Output of a DFT surrogate for real and hypothetical materials (not simulated directly)

| crystal | symmetry | system | functional | remark | transition level above valence band (+1/0) [eV] |
|---|---|---|---|---|---|
| monoclinic ordered Mg0.8Zn0.2O | C2/m | C-for-O substitution (C_{O}) | ML-r2SCAN with HSE06 band edges | further charges may be stable | 2.14 |